| crystal | space group | method | result |
|---|---|---|---|
| CaTiIn2 | P4/mmm | ML-r2SCAN | total solar absorptance of an opaque surface 44.6 % |
| Y5AgGa4 | P4/mmm | ML-r2SCAN | interband imaginary permittivity ε″ at 0.5 eV 27.2 |
| Y₃MnGa₆Fe₂Ag₃ | P4/nmm, tetragonal | ML-r2SCAN | compressional wave velocity 4.39 km s⁻¹ |
| Ca₂Pd₈As | Amm2, orthorhombic | ML-r2SCAN | VLT (10 nm film) 26.4 % |
| ordered Ba₃In₄Te₂.₅Se₁.₅S₃ | C2/m, monoclinic | ML-r²SCAN + spin-orbit coupling | spin-splitting parameter α of the valence band 0.0000 eV Å |
| ZnH₂ | P6₃mc, hexagonal | ML-r2SCAN | wavenumber ν̃ of the most intense IR line 1031 cm⁻¹ |
| Ni₆CuV₂TeO₁₄ | C2, monoclinic | ML-r²SCAN+U | net magnetization 0.061 T |
| Sr₂Pt₄SnAl₃ | P4̄m2, tetragonal | ML-r2SCAN | minimum principal-axis bare plasma energy ħω_p,min 3.01 eV |